Surrogate-model predictions

At the ML-r2SCAN+rVV10 level, R3m RbIO3(11-20) on F-43m ScNiSb(110) shows a W<sub>sep</sub> of 2.71 J/m².
According to ML-r2SCAN+rVV10, P63/mmc Zr2InN(10-10) on Pnma SrZrO3(001) (remark: this method failed a lab check: work of separation) has a W<sub>sep</sub> of 1.05 J/m².